Surrogate-model predictions

bcc Li(111)/fcc Ag(100)
functional: ML-estimated r2SCAN+rVV10
work of separation: 1.86 J/m²

I4/mcm Zr2Ni(110) on Fm-3m BaS(100)
functional: ML-estimated r2SCAN+rVV10
remark: this method failed a lab check: work of separation
work of separation: 1.41 J/m²

CsCl-type TmTl(110)/orthorhombic Rb₂PtS₂(013)
functional: ML-estimated r2SCAN+rVV10
remark: this method failed a lab check: work of separation
work of separation: 1.18 J/m²

P63/mmc Hf(0001) on P42/mnm RuO2(110)
functional: ML-estimated r2SCAN+rVV10
work of separation: 5.88 J/m²